Machine-learning estimates, not calculations

1. film of Ag(100) on SrPd₂(110): ML-estimated r²SCAN+rVV10 work of separation 2.04 J/m²
2. film of Ni₃Si(110) on Pt(111): ML-estimated r²SCAN+rVV10 work of separation 4.53 J/m²
3. Pnma BaCl2(100) on F-43m ScPtSb(100): ML-estimated r²SCAN+rVV10 work of separation 0.74 J/m²
4. film of ScSe(100) on Ga(100): ML-estimated r²SCAN+rVV10 work of separation 1.27 J/m²
5. film of Ti₃Al(202̄1) on LaB₆(111): ML-estimated r²SCAN+rVV10 work of separation 3.32 J/m²
6. F-43m ZnS(110) on P42/mnm MgF2(100): ML-estimated r²SCAN+rVV10 work of separation 0.29 J/m²
7. Pm-3m MgAu(100) on P63/m Nb3S4(11-20): ML-estimated r²SCAN+rVV10 work of separation 1.24 J/m²
8. film of PtSe₂(0001) on NaMgAs(001): ML-estimated r²SCAN+rVV10 (remark: this method failed a lab check: work of separation) work of separation 0.41 J/m²
9. film of BaCu₄S₃(011) on rhombohedral Al₂O₃(0001): ML-estimated r²SCAN+rVV10 work of separation 0.89 J/m²
10. film of VN(100) on ThSe₂(100): ML-estimated r²SCAN+rVV10 (remark: this method failed a lab check: work of separation) work of separation 0.67 J/m²
11. Pm-3m NbRh3(100) on Fm-3m GdSb(100): ML-estimated r²SCAN+rVV10 work of separation 3.21 J/m²
12. film of Pt₂Ge(112̄1) on fcc Co(100): ML-estimated r²SCAN+rVV10 work of separation 3.61 J/m²
13. film of LaMg₂(100) on Zr(0001): ML-estimated r²SCAN+rVV10 work of separation 2.25 J/m²
14. film of CoGe(100) on Er₂O₂Se(0001): ML-estimated r²SCAN+rVV10 (remark: this method failed a lab check: work of separation) work of separation 1.15 J/m²
15. film of Pb₃O₄(100) on Ca₃AsN(100): ML-estimated r²SCAN+rVV10 work of separation 1.53 J/m²
16. film of Sc₅Ge₃(101̄1) on KYS₂(101̄4): ML-estimated r²SCAN+rVV10 (remark: this method failed a lab check: work of separation) work of separation 1.11 J/m²
17. film of TbHg(110) on rhombohedral GeTe(112̄0): ML-estimated r²SCAN+rVV10 (remark: this method failed a lab check: work of separation) work of separation 1.58 J/m²
18. film of Be(101̄1) on InP(110): ML-estimated r²SCAN+rVV10 (remark: this method failed a lab check: work of separation) work of separation 1.68 J/m²
19. Al₃Sc(111)/Nb-terminated aluminium diboride-type NbB₂(0001) interface: ML-estimated r²SCAN+rVV10 (remark: this method has passed no lab check, and failed one on pairs that react) work of separation 4.02 J/m²
20. film of ZrSi(010) on LaCuOSe(100): ML-estimated r²SCAN+rVV10 (remark: this method failed a lab check: work of separation) work of separation 1.12 J/m²
21. film of Cu₂ZnSiTe₄(001) on SrS₂(001): ML-estimated r²SCAN+rVV10 work of separation 0.8 J/m²
22. film of Ni(111) on FePt(001): ML-estimated r²SCAN+rVV10 work of separation 4.59 J/m²
23. film of ZrGe(001) on Tl₂PtCl₆(111): ML-estimated r²SCAN+rVV10 (remark: this method failed a lab check: work of separation) work of separation 1.22 J/m²
24. film of Ni₂Ge(001) on Cu₂CdSnTe₄(001): ML-estimated r²SCAN+rVV10 (remark: this method failed a lab check: work of separation) work of separation 1.72 J/m²
25. film of Pd₃Te₂(010) on Ni₂Si(100): ML-estimated r²SCAN+rVV10 work of separation 2.65 J/m²
26. film of Ag(111) on CaPdF₆(112̄0): ML-estimated r²SCAN+rVV10 (remark: this method failed a lab check: work of separation) work of separation 1.21 J/m²
27. film of Cd(0001) on TiGe₂(111): ML-estimated r²SCAN+rVV10 work of separation 1.03 J/m²
28. film of ScSi(001) on trigonal SiO₂(101̄0): ML-estimated r²SCAN+rVV10 (remark: this method failed a lab check: work of separation) work of separation 2.7 J/m²
29. film of Cu(111) on LuIr₂(111): ML-estimated r²SCAN+rVV10 work of separation 3.51 J/m²
30. Ni(001)/fluorite-type PbF₂(111) interface: ML-estimated r²SCAN+rVV10 (remark: this method failed a lab check: a work of adhesion's change between two substrates) work of separation 0.97 J/m²
31. Pnma SnSe(100) on F-43m CuI(110): ML-estimated r²SCAN+rVV10 work of separation 0.24 J/m²
32. film of LaMg(100) on hexagonal NbN(101̄2): ML-estimated r²SCAN+rVV10 work of separation 3.22 J/m²